Predictions of a model fitted to DFT for known or invented materials (not simulated directly):

With ML-r²SCAN, we obtain for InAs<sub>2</sub>Te<sub>4</sub> (R-3m) an intrinsic resistivity at 300 K of 149 μΩ·cm.
With ML-r²SCAN, we obtain for UCu<sub>6</sub>PtO<sub>12</sub> (R-3) an intrinsic resistivity at 300 K of 74 μΩ·cm.